Estimates for ideal, clean interfaces

estimated r2SCAN+rVV10 gives the zirconium(0001)/Zr-terminated strontium zirconate (101) (orthorhombic perovskite type) interface (remark: this method failed a lab check: a work of adhesion's change between two substrates) a W_sep of 2.02 J/m2.
estimated r2SCAN+rVV10 gives sodium sulfide (111) with a Hf5Si3(0001) overlayer (remark: this method failed a lab check: work of separation) a W_sep of 1.47 J/m2.
estimated r2SCAN+rVV10 gives P4/mmm CoPt(101) on P63/mmc BaAgSb(10-10) (remark: this method failed a lab check: work of separation) a W_sep of 1.58 J/m2.
estimated r2SCAN+rVV10 predicts that P6222 TaGe2(0001) on P42/mbc SeO2(100) (remark: this method failed a lab check: work of separation) has a W_sep of 1.37 J/m2.
estimated r2SCAN+rVV10 predicts that P21/m ZrTe3(10-1) on Fddd TiSi2(111) has a W_sep of 0.84 J/m2.
estimated r2SCAN+rVV10 gives niobium carbide (100) with a tantalum diboride (10-12) overlayer a W_sep of 3.46 J/m2.
estimated r2SCAN+rVV10 predicts that titanium dioxide (100) (P4_2/mnm) with a thorium monoselenide (100) overlayer (remark: this method failed a lab check: work of separation) has a W_sep of 1.66 J/m2.
estimated r2SCAN+rVV10 predicts that neodymium hexaboride (111) with a copper(111) overlayer has a W_sep of 2.17 J/m2.
estimated r2SCAN+rVV10 gives lanthanum nitride (100) with a Zr5Si3(10-10) overlayer (remark: this method failed a lab check: work of separation) a W_sep of 2.51 J/m2.
estimated r2SCAN+rVV10 gives gold(110) with a TbZn(110) overlayer a W_sep of 3.09 J/m2.
estimated r2SCAN+rVV10 gives phosphorus(010) with a calcium monophosphide (10-10) overlayer a W_sep of 0.96 J/m2.
estimated r2SCAN+rVV10 gives Pm-3m Cu3Au(100) on Fm-3m Cu(110) a W_sep of 3.26 J/m2.
estimated r2SCAN+rVV10 gives P4/nmm BaHfN2(001) on I41/amd ScPO4(110) a W_sep of 0.64 J/m2.
estimated r2SCAN+rVV10 gives platinum tetrafluoride (010) with a NbAu2(10-10) overlayer (remark: this method failed a lab check: work of separation) a W_sep of 5.32 J/m2.
estimated r2SCAN+rVV10 gives P42/mnm MoO2(100) on Pnma SrCaSn(100) (remark: this method failed a lab check: work of separation) a W_sep of 1.73 J/m2.
estimated r2SCAN+rVV10 gives Cmce Ga(100) on P63/mmc WSe2(0001) (remark: this method failed a lab check: work of separation) a W_sep of 0.42 J/m2.
estimated r2SCAN+rVV10 predicts that Pnma Ir2Si(001) on Fm-3m PaAs(100) has a W_sep of 3.64 J/m2.
estimated r2SCAN+rVV10 gives the molybdenum(110)/tantalum monoboride (101) (CrB type) interface (remark: this method has passed no lab check, and failed one on pairs that react) a W_sep of 4.64 J/m2.
estimated r2SCAN+rVV10 predicts that I-42d CuAlTe2(110) on C2/m SrBi2O4(100) has a W_sep of 0.8 J/m2.
estimated r2SCAN+rVV10 predicts that Pm-3m RuAl(100) on Fm-3m TbTe(100) has a W_sep of 3.21 J/m2.
estimated r2SCAN+rVV10 predicts that LiGa(100) with a SrSn2As2(0001) overlayer has a W_sep of 0.66 J/m2.
estimated r2SCAN+rVV10 gives CaO2H2(0001) with a hexagonal cadmium selenide (10-10) overlayer a W_sep of 0.26 J/m2.
estimated r2SCAN+rVV10 gives hexagonal cadmium selenide (11-20) with a K3OI(110) overlayer a W_sep of 0.27 J/m2.
estimated r2SCAN+rVV10 gives copper(II) sulfide (0001) with a tantalum dioxide (100) overlayer a W_sep of 0.52 J/m2.